Calculated results with some random noise added

At the approximate HSE06 hybrid DFT level, the (Si(Hf) + Y(Hf)) complex in o-HfO2 (space group Pca2_1) (remark: the host may rearrange around Si_Hf–Y_Hf(+2); the host may rearrange around Y_Hf(+1)) shows a binding energy (positive if they attract) (Si_Hf(+1) + Y_Hf(+1) → Si_Hf–Y_Hf(+2)) of 0.54 eV.
According to approximate HSE06 hybrid DFT, the (O(P) + Si(In)) complex in zinc-blende InP (space group F-43m) has a binding energy (positive if they attract) (between neutral defects) of 0.81 eV.